| Crystal | Symmetry | Case | Theory | Remark | Result |
|---|---|---|---|---|---|
| I4/mmm WSi2(101)/P63/mmc AgAlO2(10-10) interface | - | - | ML-r2SCAN+rVV10 with HSE06 band edges | this method failed a lab check | Schottky barrier to the conduction band 0.8 eV |
| La3Pt2Ga9 | Immm, No. 71 | single Ga ↔ La site swap, charge: 0 | ML-r2SCAN meta-GGA | - | E_f (close antisite pair) 2.5 eV |
| In0.5Ga0.5As/AlP on Ge(110) | - | - | ML-HSE06 + spin-orbit coupling | this method failed a lab check | valence band offset (In0.5Ga0.5As relative to AlP) 1.2 eV |
| Zr4CrBi2 | I4/mcm, No. 140 | - | ML-r2SCAN meta-GGA | - | predicted band gap 0.0 eV |